{"compound": "Be solute in Co at 450 K", "method": "ML-r2SCAN meta-GGA", "Gibbs free energy of grain boundary segregation [eV]": -0.33}
{"compound": "Te solute in Cu at 850 K", "method": "ML-r2SCAN meta-GGA", "Gibbs free energy of grain boundary segregation [eV]": -0.92}
{"compound": "V solute in W at 600 K", "method": "ML-r2SCAN meta-GGA", "Gibbs free energy of grain boundary segregation [eV]": -0.18}
{"compound": "Sr solute in Ni at 600 K", "method": "ML-r2SCAN meta-GGA", "Gibbs free energy of grain boundary segregation [eV]": -2.19}
{"compound": "In solute in Ni at 600 K", "method": "ML-r2SCAN meta-GGA", "Gibbs free energy of grain boundary segregation [eV]": -0.74}
{"compound": "P in Al at 650 K", "method": "ML-r2SCAN meta-GGA", "Gibbs free energy of grain boundary segregation [eV]": -0.58}
{"compound": "Hg solute in Ni at 550 K", "method": "ML-r2SCAN meta-GGA", "Gibbs free energy of grain boundary segregation [eV]": -0.81}
{"compound": "O solute in Pd at 600 K", "method": "ML-r2SCAN meta-GGA", "Gibbs free energy of grain boundary segregation [eV]": -0.55}
{"compound": "K solute in Pd at 600 K", "method": "ML-r2SCAN meta-GGA", "Gibbs free energy of grain boundary segregation [eV]": -0.96}
{"compound": "Fe in W at 550 K", "method": "ML-r2SCAN meta-GGA", "Gibbs free energy of grain boundary segregation [eV]": -0.93}
{"compound": "Re solute in Cu at 700 K", "method": "ML-r2SCAN meta-GGA", "Gibbs free energy of grain boundary segregation [eV]": -0.26}
{"compound": "K solute in Co at 850 K", "method": "ML-r2SCAN meta-GGA", "Gibbs free energy of grain boundary segregation [eV]": -1.85}
{"compound": "Zr solute in Al at 900 K", "method": "ML-r2SCAN meta-GGA", "Gibbs free energy of grain boundary segregation [eV]": -0.42}
{"compound": "Rh in Pt at 750 K", "method": "ML-r2SCAN meta-GGA", "Gibbs free energy of grain boundary segregation [eV]": 0.06}
{"compound": "C solute in Ir at 550 K", "method": "ML-r2SCAN meta-GGA", "Gibbs free energy of grain boundary segregation [eV]": -1.22}
{"compound": "Bi in Cu at 900 K", "method": "ML-r2SCAN meta-GGA", "Gibbs free energy of grain boundary segregation [eV]": -1.00}